Surrogate-model predictions

Task: estimate the ML-r²SCAN+rVV10 result for a NiAl(110) coating on LaAlO$_3$(10$\bar{1}$4) (remark: this method failed a lab check: a work of adhesion's change between two substrates).
Answer: work of separation 1.6 J/m²

Task: estimate the ML-r²SCAN+rVV10 result for a cubic HfN(100)/cubic BP(100) stack (remark: this method failed a lab check: work of separation).
Answer: work of separation 3 J/m²